Machine-learning estimates, not calculations

HfSiO4 (space group I41/amd), Cd on Si's site next to interstitial Fe by ML-predicted HSE06 (remark: shallow levels aren't counted) -> position of the +2/+1 level above the VBM 1.22 eV
Hf0.5Zr0.5O2 in hafnia's polar orthorhombic form, with Hf and Zr in alternate (001) planes, Ba on Hf's site next to Mg on Hf's site by estimated HSE06 -> neutral binding energy 1.82 eV
alpha-quartz SiO2 (space group P3221), Na_i defect with Be substituting for Si as its nearest neighbour by surrogate HSE06 (remark: shallow levels aren't counted) -> energy of the +1/0 transition above the valence band top 0.91 eV
zinc-blende GaAs, 1NN complex of one Sc atom in place of a host Ga atom with the As_Ga substitutional defect by estimated HSE06 (remark: shallow levels aren't counted) -> transition level above valence band (+1/0) 0.79 eV